{"compound": "MgPbO3", "space_group": "R3c, rhombohedral", "system": "(10-10) slab, from the bulk band edges", "method": "ML-r²SCAN", "valence band maximum below the vacuum level [eV]": 7.1}
{"compound": "LiHfPO4", "space_group": "Cmcm, orthorhombic", "system": "(010) slab, from the bulk band edges", "method": "ML-r2SCAN+U", "valence band maximum below the vacuum level [eV]": 5.8}
{"compound": "RbSrBi", "space_group": "Pnma, orthorhombic", "system": "(012) slab, from the bulk band edges", "method": "ML-r²SCAN", "valence band maximum below the vacuum level [eV]": 2.9}
{"compound": "Ca6FeN5", "space_group": "P63/mcm", "system": "(11-22) surface, from the bulk band edges", "method": "ML-r²SCAN", "valence band maximum below the vacuum level [eV]": 2.3}
{"compound": "C18H9BO3", "space_group": "C2/c, monoclinic", "system": "(311) slab, from the bulk band edges", "method": "ML-r²SCAN", "valence band maximum below the vacuum level [eV]": 5.7}
{"compound": "K6In2NHS5", "space_group": "P1, triclinic", "system": "(10-1) slab, from the bulk band edges", "method": "ML-r2SCAN+rVV10", "valence band maximum below the vacuum level [eV]": 3.7}
{"compound": "FeGeO3", "space_group": "C2/c", "system": "(310) surface, from the bulk band edges", "method": "ML-r2SCAN+U", "valence band maximum below the vacuum level [eV]": 5.5}
{"compound": "ScSiSe3", "space_group": "P-31m, trigonal", "system": "(10-10) slab, from the bulk band edges", "method": "ML-HSE06", "valence band maximum below the vacuum level [eV]": 6.4}